Estimated by a model fitted to DFT

Fm-3m Au(100) on Cmcm Fe3Al2Si4(001); ML-r2SCAN+rVV10; work of separation 2.94 J/m²
cubic YbPd(111)/orthorhombic LaRh(010) interface; ML-r2SCAN+rVV10; work of separation 2.18 J/m²
cubic Ni3Si(110)/cubic Mg3P2(110) interface; ML-r2SCAN+rVV10 (remark: this method failed a lab check: work of separation); work of separation 2.91 J/m²
monoclinic Ta6S(001)/orthorhombic PtSi(101) interface; ML-r2SCAN+rVV10; work of separation 4.64 J/m²